Machine-learning estimates, not calculations

ML-estimated r2SCAN+rVV10 gives Pm-3m LaPb3(100) on I4/mmm Ba4As2O(001) (remark: this method failed a lab check: work of separation) a work of separation (WoS) of 1.03 J/m2.
ML-estimated r2SCAN+rVV10 gives the Tl(0001)/YF3(111) interface (remark: this method failed a lab check: a work of adhesion's change between two substrates) an interfacial cleavage energy of 0.37 J/m2.
ML-estimated r2SCAN+rVV10 gives the Ir(111)/HfSiO4(100) interface (remark: this method failed a lab check: a work of adhesion's change between two substrates) an interfacial cleavage energy of 1.37 J/m2.
ML-estimated r2SCAN+rVV10 gives Sn(100) on BiOCl(001) (matlockite structure) (remark: this method failed a lab check: a work of adhesion's change between two substrates) an interfacial cleavage energy of 0.29 J/m2.
ML-estimated r2SCAN+rVV10 predicts that Cr5B3(112) on a NdGa2(10-11) substrate has a work of separation (WoS) of 3.54 J/m2.
ML-estimated r2SCAN+rVV10 predicts that ThP(100) on a BaMoO4(001) substrate (remark: this method failed a lab check: work of separation) has a work of separation (WoS) of 1.27 J/m2.
ML-estimated r2SCAN+rVV10 gives hexagonal Co(10-10) on a TaGe2(10-11) substrate a work of separation (WoS) of 3.46 J/m2.
ML-estimated r2SCAN+rVV10 predicts that Mo3B2(110) on a Nb3Te(110) substrate has a work of separation (WoS) of 6.26 J/m2.
ML-estimated r2SCAN+rVV10 predicts that P63/mmc BaAgSb(10-10) on R-3c GaF3(01-12) has a work of separation (WoS) of 0.71 J/m2.
ML-estimated r2SCAN+rVV10 gives the Ce(111)/LaAlO3(10−14) interface (remark: this method failed a lab check: a work of adhesion's change between two substrates) an interfacial cleavage energy of 1.94 J/m2.
ML-estimated r2SCAN+rVV10 predicts that ScVO4(100) on a SnTe(110) substrate has a work of separation (WoS) of 0.53 J/m2.
ML-estimated r2SCAN+rVV10 predicts that FePt(001) on a GaAs(100) substrate (remark: this method failed a lab check: work of separation) has a work of separation (WoS) of 3.39 J/m2.
ML-estimated r2SCAN+rVV10 gives β-W(100) on an Al(100) substrate a work of separation (WoS) of 4.42 J/m2.
ML-estimated r2SCAN+rVV10 predicts that LaRh2(100) on an In(110) substrate has a work of separation (WoS) of 2.64 J/m2.
ML-estimated r2SCAN+rVV10 predicts that K2PtS2(001) on a MgTe(10-10) substrate has a work of separation (WoS) of 0.26 J/m2.
ML-estimated r2SCAN+rVV10 gives Ta2Si(112) on a cubic La(100) substrate a work of separation (WoS) of 2.88 J/m2.